These calculated values have been blurred a little, so none is exact.

Approximate PBE0 pair binding energy (Be$_\text{Ga}$′ + Sn$_\text{Ga}^{•}$ → (Be$_\text{Ga}$–Sn$_\text{Ga}$)$^{×}$, positive = bound) for a pair made of Ga-site Be and Ga-site Sn in β-gallia (#12): about 1.04 eV.
Evaluating the pair binding energy (Ge$_\text{Zr}^{×}$ + Sr$_\text{Zr}^{×}$ → (Ge$_\text{Zr}$–Sr$_\text{Zr}$)$^{×}$, positive = bound) for a pair made of Zr-site Ge and Zr-site Sr in monoclinic zirconium oxide (remark: the host may rearrange around Ge_Zr–Sr_Zr(0); the host may rearrange around Sr_Zr(0)) with approximate r²SCAN gives about 0.9 eV.
The table lists the approximate PBE0 pair binding energy (N$_\text{O}^{•••}$ + Sr$_\text{Hf}$′′ → (N$_\text{O}$–Sr$_\text{Hf}$)$^{•}$, positive = bound) for a pair made of O-site N and Hf-site Sr in ordered Hf$_{0.5}$Zr$_{0.5}$O$_{2}$ (#7, ordered mixed crystal) as about 1.59 eV.
For reference, the approximate PBE0 pair binding energy (V$_\text{Hf}$′′′′ + V$_\text{O}^{••}$ → (V$_\text{Hf}$–V$_\text{O}$)′′, positive = bound) for a pair made of a vacancy on the Hf sublattice and a vacancy on the O sublattice in hafnon (hafnium orthosilicate) (remark: v_Hf(-4) may not be converged) is about 4.08 eV.
The approximate HSE06 prediction for the pair binding energy (Fermi level at the conduction band minimum, positive = bound) of a pair made of Ge-site Si and a vacancy on the Ge sublattice in tetragonal germanium oxide (remark: Si_Ge–v_Ge(-4) may not be converged; Si_Ge–v_Ge can rearrange into a lower defect; v_Ge(-4) may not be converged; v_Ge can rearrange into a lower defect) is about 0.35 eV.
With approximate HSE06, the pair binding energy (Fermi level at the valence band maximum, positive = bound) for a pair made of Zn-site Al and a vacancy on the Zn sublattice in zinc-blende ZnS (#216) (remark: the host may rearrange around Al_Zn–v_Zn(+1); the host may rearrange around v_Zn(+1)) is 0.38 eV.
Approximate r²SCAN predicts the pair binding energy (Mg$_\text{B}^{×}$ + N$_\text{B}^{•}$ → (Mg$_\text{B}$–N$_\text{B}$)$^{•}$, positive = bound) for Mg on B's site next to N on B's site in h-BN (P63/mmc) to be about 1.9 eV.
Approximate PBE0 pair binding energy (Hf$_\text{Al}^{•}$ + Hf$_\text{Al}^{•}$ → (Hf$_\text{Al}$–Hf$_\text{Al}$)$^{••}$, positive = bound) for a pair made of Al-site Hf and Al-site Hf in sapphire (aluminium oxide): about -0.4 eV.
In approximate HSE06, the pair binding energy (Fermi level in the middle of the gap, positive = bound) associated with a vacancy of O next to a vacancy of Si in α-quartz SiO2 (P3221) is 4.93 eV.
Modelling La on Hf's site next to W on Hf's site in HfZrO4 (Pc, an ordered alloy) with approximate r²SCAN, one finds that the pair binding energy (La$_\text{Hf}$′ + W$_\text{Hf}^{•}$ → (La$_\text{Hf}$–W$_\text{Hf}$)$^{×}$, positive = bound) is 0.5 eV.
For the pair binding energy (C$_\text{O}$′ + Sr$_\text{Hf}$′′ → (C$_\text{O}$–Sr$_\text{Hf}$)′′′, positive = bound) for a pair made of O-site C and Hf-site Sr in ordered Hf$_{0.5}$Zr$_{0.5}$O$_{2}$ (#7, ordered mixed crystal), the approximate HSE06 value is -0.61 eV.
Note that the approximate HSE06 pair binding energy (Ga$_\text{As}$′′ + Se$_\text{As}^{•}$ → (Ga$_\text{As}$–Se$_\text{As}$)′, positive = bound) for a pair made of a Ga-on-As antisite and As-site Se in gallium(III) arsenide (GaAs) is 0.3 eV.
Entry for Cl on O's site next to a vacancy of Zr in monoclinic ZrO2 (P21/c) (remark: Cl_O–v_Zr can rearrange into a lower defect; v_Zr can rearrange into a lower defect): approximate PBE0 pair binding energy (Cl$_\text{O}^{•}$ + V$_\text{Zr}$′′′′ → (Cl$_\text{O}$–V$_\text{Zr}$)′′′, positive = bound) = about 3.13 eV.
With approximate PBE0, the pair binding energy (V$_\text{O}^{••}$ + H$_\text{i}^{•}$ → (V$_\text{O}$–H$_\text{i}$)$^{•••}$, positive = bound) for a pair made of a vacancy on the O sublattice and H in an interstitial position in rhombohedral perovskite lanthanum aluminum oxide is about 0.46 eV.
Method: approximate PBE0; property: pair binding energy (Na$_\text{Ca}^{×}$ + V$_\text{F}^{•}$ → (Na$_\text{Ca}$–V$_\text{F}$)$^{•}$, positive = bound); structure: a pair made of Ca-site Na and a vacancy on the F sublattice in alpha-calcium difluoride; value: 0.2 eV.
The approximate HSE06 number for the pair binding energy (Fermi level at the conduction band minimum, positive = bound) of a pair made of Ge-site B and Si-site P in zinc-blende Si$_{0.5}$Ge$_{0.5}$ (#216, ordered mixed crystal) (remark: P_Si(+1) can rearrange into a lower defect) is 0.44 eV.
The value we adopt for the approximate r²SCAN pair binding energy (C$_\text{N}^{×}$ + H$_\text{i}^{•}$ → (C$_\text{N}$–H$_\text{i}$)$^{•}$, positive = bound) of a pair made of N-site C and H in an interstitial position in aluminium nitride (AlN) is 1.1 eV.
The approximate PBE0 prediction for the pair binding energy (Sc$_\text{Zr}$′ + Ta$_\text{Zr}^{•}$ → (Sc$_\text{Zr}$–Ta$_\text{Zr}$)$^{×}$, positive = bound) of a pair made of Zr-site Sc and Zr-site Ta in monoclinic zirconium oxide is about 0.26 eV.
